# Predictions of a model fitted to DFT for real and hypothetical materials (not first-principles results)

Crystal, Symmetry, Theory, Shear modulus [GPa]
K3Ni3As2, R-3m, ML-r2SCAN+rVV10, 13.9
In3TaTe4, I-43m, ML-r2SCAN+rVV10, 7.1